formula	symmetry	method	conduction spin splitting [meV]
Rb2ScInBr6	R-3	ML-r2SCAN + SOC	0.0
VP3Pd2O12	Pmna, no. 53	ML-r2SCAN + SOC	0.0
PbNb4O11	R32, no. 155	ML-r2SCAN + SOC	31.8
Li2InGaGe2Se8	I-42m, no. 121	ML-r2SCAN + SOC	0.0
LiKY3Cl9	P-1, no. 2	ML-r2SCAN + SOC	0.0
Li14Sb16S3	C2/m, no. 12	ML-r2SCAN + SOC	0.0
C7H2BrCl2P	Cmcm, no. 63	ML-r2SCAN + SOC	0.0
Ga5As3S3	Pmm2, no. 25	ML-r2SCAN + SOC	0.0
SrCd3(GeO3)4	P3m1, no. 156	ML-r2SCAN + SOC	0.0
Cs3RbNb12Te8O48	P-3m1, no. 164	ML-r2SCAN + SOC	0.0
trisodium antimonate (Na3SbO4)	Fmmm, no. 69	ML-r2SCAN + SOC	0.0
PbAg2SiF8	P2/m, no. 10	ML-r2SCAN + SOC	0.0